Surrogate-model predictions

Crystal & Method & Remark & Work of separation W$_{sep}$ [J m-2] \\
\hline
cubic Ar (100) on a cubic Na$_3$OCl (110) substrate & estimated r2SCAN+rVV10 & - & 0.15 \\
W (110) (Pm$\bar{3}$n) on a hexagonal Cd (0001) substrate & estimated r2SCAN+rVV10 & - & 2.75 \\
orthorhombic CuSe$_2$ (010) on a tetragonal Nb$_5$Ge$_3$ (101) substrate & estimated r2SCAN+rVV10 & - & 3.28 \\
tetragonal Ta$_2$Si (101) on a cubic PaAs (100) substrate & estimated r2SCAN+rVV10 & - & 2.91 \\
cubic FeCo (110) on a monoclinic ZnWO$_4$ (010) substrate & estimated r2SCAN+rVV10 & this method failed a lab check: work of separation & 1.28 \\
cubic YRh$_2$ (110) on a tetragonal Hf$_5$Te$_4$ (110) substrate & estimated r2SCAN+rVV10 & - & 2.33 \\
R-3m SrSn2As2(0001) on Fm-3m DyH2(110) & estimated r2SCAN+rVV10 & - & 0.78 \\
Pm-3m HoTl(100) on Fm-3m HfB12(100) & estimated r2SCAN+rVV10 & - & 3.97 \\
tetragonal CdSnAs$_2$ (110) on a rhombohedral Bi$_2$Se$_3$ (0001) substrate & estimated r2SCAN+rVV10 & - & 0.24 \\
tetragonal Hf$_3$Si$_2$ (100) on an orthorhombic GeS (001) substrate & estimated r2SCAN+rVV10 & this method failed a lab check: work of separation & 2.71 \\
P-3m1 MgO2H2(0001) on Ibam SiS2(100) & estimated r2SCAN+rVV10 & - & 0.14 \\
cubic Li$_3$NbO$_4$ (110) on a tetragonal LaOF (001) substrate & estimated r2SCAN+rVV10 & - & 1.17 \\
cubic AlP (100) on a tetragonal Ba$_2$HfS$_4$ (001) substrate & estimated r2SCAN+rVV10 & - & 0.79 \\
tetragonal PrOCl (001) on a hexagonal SrCuAs (10$\bar{1}$0) substrate & estimated r2SCAN+rVV10 & - & 0.65 \\
trigonal Ta$_2$C (01$\bar{1}$1) on a cubic TmNiSb (110) substrate & estimated r2SCAN+rVV10 & this method failed a lab check: work of separation & 2.69 \\
cubic PtAl (110) on a tetragonal CuAlTe$_2$ (110) substrate & estimated r2SCAN+rVV10 & this method failed a lab check: work of separation & 1.66 \\
P63/mmc LiO(10-12) on Pa-3 RuTe2(110) & estimated r2SCAN+rVV10 & - & 1.07 \\
cubic PtAl (100) on a cubic Al (111) substrate & estimated r2SCAN+rVV10 & - & 2.62 \\
tetragonal ZrO$_2$ (101) on a cubic Rb$_2$PbCl$_6$ (111) substrate & estimated r2SCAN+rVV10 & - & 0.49 \\
Cmcm ZrGe2(010) on Cmc21 SrBi2Ta2O9(100) & estimated r2SCAN+rVV10 & this method failed a lab check: work of separation & 2.52 \\
trigonal ZrTe$_2$ (0001) on a hexagonal Ru (0001) substrate & estimated r2SCAN+rVV10 & - & 1.54 \\
Pm-3m HfRu(110) on Fm-3m CaSe(100) & estimated r2SCAN+rVV10 & this method failed a lab check: work of separation & 1.19 \\
orthorhombic Nb$_2$B$_3$ (010) on a hexagonal Nb$_2$AlC (0001) substrate & estimated r2SCAN+rVV10 & - & 4.58 \\
cubic LaPd$_3$ (110) on a monoclinic Co$_2$Al$_9$ (001) substrate & estimated r2SCAN+rVV10 & - & 3.64 \\
P63/mmc Tl(10-10) on Fm-3m LaMg3(110) & estimated r2SCAN+rVV10 & - & 1.37 \\
tetragonal TaAs (103) on an orthorhombic Cr$_3$C$_2$ (001) substrate & estimated r2SCAN+rVV10 & - & 3.23 \\
Pnnm Pd2B(010) on P212121 KAs(001) & estimated r2SCAN+rVV10 & this method failed a lab check: work of separation & 1.14 \\
tetragonal Ni$_3$P (110) on a cubic Mg$_3$NF$_3$ (100) substrate & estimated r2SCAN+rVV10 & this method failed a lab check: work of separation & 1.44 \\
cubic DyH$_2$ (111) on a cubic TmMg (100) substrate & estimated r2SCAN+rVV10 & - & 1.62 \\
Pnma CaSnO3(010) on Fm-3m CeO2(110) & estimated r2SCAN+rVV10 & - & 1.58 \\
tetragonal ZrAl$_3$ (101) on a cubic YZn (100) substrate & estimated r2SCAN+rVV10 & - & 2.8 \\
tetragonal FePt (001) on a trigonal SrSb$_2$O$_6$ (10$\bar{1}$2) substrate & estimated r2SCAN+rVV10 & this method failed a lab check: work of separation & 2.12 \\